Formula  Symmetry  Case  Method  Remark  Result
bismuth copper indium oxide (Bi₂CuInO₆)  P2/c  substitutional Fe impurity at the In site (Fe_In)  ML-r²SCAN with HSE06 band edges  further charges may be stable  transition level above valence band (0/-1) 1.54 eV
WMoS₃Se  P6̄m2  -  ML-r²SCAN+rVV10  -  hole mass 0.93 m_e
intermetallic Ag₄Cd₂Al₃  Amm2  -  ML-r2SCAN  -  estimated band gap 0.00 eV
HfSn contact on Si(111), with B segregated at the interface  -  -  ML-r2SCAN  -  interface energy 0.41 J/m²
Cu₂H₂TeS₃  C2  vacancy on the Te sublattice (V_Te)  ML-r²SCAN with HSE06 band edges  further charges may be stable  transition level above valence band (0/-1) 0.92 eV
CaLaSiPS₆  R3  P-on-S antisite (P_S), at the chemical potential limit most favorable to the defect  ML-r²SCAN with HSE06 band edges  further charges may be stable  formation energy with Fermi level in mid gap 1.99 eV
K₂NiCl₂F₂(001) surface  C2/m  from the bulk band edges  ML-r²SCAN+U  -  ionization energy 6.58 eV
calcium aluminum silicide (CaAlSi)  Pnma  (010) facet  ML-RPBE  -  adsorption energy of CO by RPBE -0.79 eV